At the ML-r2SCAN+rVV10 level, I-42d AgAlS2(101) on Fm-3m NaBr(100), fit 2 (remark: this method failed a lab check) shows a work of separation per unit area of 0.34 J/m2.
At the ML-r²SCAN level, NiRh6Pt5 (Immm, No. 71) shows a Drude plasma frequency of 5.41 eV.
According to ML-PBEsol, the (01-12) surface of Ta4Zn7Bi (R3) has a workfunction of 4.31 eV.
According to ML-r2SCAN with HSE06 band edges, Nb on Ba's site in BaMnSiO5 (C2/c) (in the growth that favours it most) (remark: further charges may be stable) has an E_form (EF at midgap) of 1.82 eV.
At the ML-r2SCAN with HSE06's shift level, hafnium silicon magnesium aluminum oxynitride glass (Si/(Hf+Si+Mg+Al) = 0.21, Mg/(Hf+Si+Mg+Al) = 0.1, Al/(Hf+Si+Mg+Al) = 0.03, N/(N+O) = 0.82) (remark: a learned potential made the glass; this method failed a lab check) shows a predicted E_Tauc of 3.16 eV.
At the ML-r2SCAN+rVV10 with HSE06 band edges level, the Au (001)–LaPO4 (010) interface shows an electron barrier height of 4.28 eV.
At the ML-r2SCAN+U level, Cr2B3P4Se2O22 (P1, No. 1) shows an electron effective mass m* of 14.1 mₑ.
At the ML-r2SCAN and r2SCAN+rVV10 level, Sr4SnTe5 (I4, No. 79) shows a static dielectric constant κ of 20.7.